Hg2PO3Br (space group Ibam) | ML-r2SCAN | static dielectric constant κ 12
amorphous Y0.44Zr0.33Hf0.23O0.729N0.701 | ML-r2SCAN+rVV10 (remark: a learned potential made the glass) | energy of formation -2.7 eV atom⁻¹
Dy3Mn3In11Ag18 (space group Pmmm) | ML-r2SCAN | plasma energy 4.0 eV
Zn2Sn2As3P (101) surface (space group C2), from the bulk band edges | ML-r2SCAN+rVV10 | valence band maximum below the vacuum level 5.0 eV
NbNi on an a-ZrO2 substrate | ML-r2SCAN (remark: a learned potential made the glass) | unrelaxed W_sep 3.1 J m-2
VSn2 on AlGaSb2(110) | ML-r2SCAN with HSE06 band edges (remark: this method failed a lab check) | n-type Schottky barrier 0.6 eV
LaZrTa3O11 (space group C2221), (510) surface, from the bulk band edges | ML-HSE06 | valence band maximum below the vacuum level 8.1 eV
H2VRu2 (203) surface (space group P42/nmc) | ML-r2SCAN | work function φ 4.5 eV
Ge2ON2 (space group Cmc21), chlorine dopant on an oxygen site (Cl_{O}) | ML-r2SCAN with HSE06 band edges (remark: further charges may be stable) | trap level E_t − E_v (1+/0) 3.4 eV
PdZrTe2 (space group P21/c) | ML-r2SCAN (remark: without LO-TO splitting) | highest Γ-point phonon frequency 218 cm-1
amorphous Si0.61Ca0.24Zr0.15O0.808N0.635 | ML-r2SCAN with HSE06's shift (remark: a learned potential made the glass; this method failed a lab check) | predicted E_Tauc 4.0 eV
LaSnTe (111) surface (space group P4/nmm) | ML-r2SCAN | surface energy σ 0.5 J m-2